Estimated by a model fitted to DFT

{"compound": "orthorhombic CaTi2O4(001) with a bcc Li(111) overlayer", "method": "ML-estimated r²SCAN+rVV10", "work of separation [J/m²]": 1.42}
{"compound": "cubic TiC(100) with an orthorhombic TiSi(001) overlayer", "method": "ML-estimated r²SCAN+rVV10", "work of separation [J/m²]": 2.53}
{"compound": "orthorhombic Ru5Si3(100) with a fcc Pd(100) overlayer", "method": "ML-estimated r²SCAN+rVV10", "work of separation [J/m²]": 4.12}
{"compound": "rhombohedral Ni3Se2(11-20) with a tetragonal MoSi2(001) overlayer", "method": "ML-estimated r²SCAN+rVV10", "work of separation [J/m²]": 3.86}
{"compound": "P63/mmc Dy(10-10) on Fm-3m Co2FeAl(110)", "method": "ML-estimated r²SCAN+rVV10", "work of separation [J/m²]": 3.08}
{"compound": "tetragonal InBi(001) with a cubic Mo3Ga(110) overlayer", "method": "ML-estimated r²SCAN+rVV10", "work of separation [J/m²]": 2.89}
{"compound": "P-43m Cu3TaTe4(110) on F-43m GaSb(110)", "method": "ML-estimated r²SCAN+rVV10", "work of separation [J/m²]": 0.61}
{"compound": "tetragonal RbAlF4(111) with a cubic Mo3Si(100) overlayer", "method": "ML-estimated r²SCAN+rVV10", "remark": "this method failed a lab check: work of separation", "work of separation [J/m²]": 0.63}
{"compound": "C15 YPt2(110) with a MAX-phase Ti2GaN(10-10) overlayer", "method": "ML-estimated r²SCAN+rVV10", "work of separation [J/m²]": 2.11}
{"compound": "orthorhombic TlAgTe(001) with a tetragonal CuAl2(110) overlayer", "method": "ML-estimated r²SCAN+rVV10", "remark": "this method failed a lab check: work of separation", "work of separation [J/m²]": 1.24}
{"compound": "orthorhombic LaScO3(001) with a cubic GaAs(110) overlayer", "method": "ML-estimated r²SCAN+rVV10", "work of separation [J/m²]": 1.41}
{"compound": "Ta-ended tungsten carbide-structured TaN(0001)/Re(0001) interface", "method": "ML-estimated r²SCAN+rVV10", "remark": "this method has passed no lab check, and failed one on pairs that react", "work of separation [J/m²]": 6.22}
{"compound": "fcc Cu(110) with a CsCl-type YbIn(100) overlayer", "method": "ML-estimated r²SCAN+rVV10", "work of separation [J/m²]": 3.16}
{"compound": "tetragonal BiOCl(001) with a L21 Co2FeAl(110) overlayer", "method": "ML-estimated r²SCAN+rVV10", "remark": "this method failed a lab check: work of separation", "work of separation [J/m²]": 0.48}
{"compound": "Pbcn Mo2C(101) on Fm-3m Th(111)", "method": "ML-estimated r²SCAN+rVV10", "work of separation [J/m²]": 3.89}
{"compound": "orthorhombic Ba2ZnSb2(010) with a cubic TaN(100) overlayer", "method": "ML-estimated r²SCAN+rVV10", "remark": "this method failed a lab check: work of separation", "work of separation [J/m²]": 1.02}